| Formula | Space group | Case | Functional | Remark | Result |
|---|---|---|---|---|---|
| film of P-62m SrP(10-10) on I-43d Sc₄C₃(110) | - | - | ML-r²SCAN+rVV10 | this method failed a lab check | work of separation 2.00 J/m² |
| Na₈Cd₄SnGe₃O₁₆ | Pc, #7 | calculated at 300 K | ML-r²SCAN | - | isotopically pure lattice thermal conductivity 2.24 W/(m K) |
| glassy In₉Te₂₁Se₇₀ | - | - | ML-r²SCAN | a learned potential made the glass | static dielectric constant 18.3 |
| CsScCl₂F₂ | P4/mmm, #123 | - | ML-r²SCAN+rVV10 | - | formation energy -3.28 eV/atom |